ML-r²SCAN with HSE06 band edges predicts that a NiAs₂/AlN(0001) Schottky junction (remark: this method failed a lab check) has an electron barrier of 2.16 eV.